Machine-learning estimates for possibly hypothetical materials.

KAl2Ga4Sb6P5 (P-1) / ML-r2SCAN+rVV10 / K0 43.8 GPa
FeCu4Sb3Pb3Se16 (Imma) / ML-DFT (r2SCAN) / K0 53 GPa
La2Y2CoNiAg2 (I-4m2) / ML-DFT (r2SCAN) / K0 61 GPa
Sc2VB4N (R-3m) / ML-DFT (r2SCAN) / K0 227 GPa